Wherever a method is named below, the value is a machine-learned estimate of what it would give, not a calculation or measurement. Some random noise has been added.

For the pair dissociation energy (energy needed to split the neutral pair into isolated neutral defects) for the Na interstitial and the Bi-on-Cd substitution on neighbouring sites in zinc-blende CdTe, the ML-HSE06 value is 0.3 eV.
Note on Sn(100) deposited over a sheet density of 2.7e14 C atoms per cm² on TiSi2(010) (C49 structure) (remark: not checked against measurements): impurity-modified work of separation with ML-r2SCAN is 0.63 J/m2.
The ML-HSE06 result for the pair binding energy (neutral charge states, negative if unbound) of a defect pair in crystalline InGaZnO4, with Ga and Zn ordered in rows with a single La atom replacing In next to a single Zn interstitial is 0.28 eV.
The predicted relaxed work of separation (cost per unit area of detaching the film, with the impurity on the more favourable face) for Os(0001) on B-type pentoxide-type Nb2O5(110) with 10.9 Si atoms per square nanometre where the two meet (remark: not checked against measurements), using ML-r2SCAN, is about 0.93 J/m².
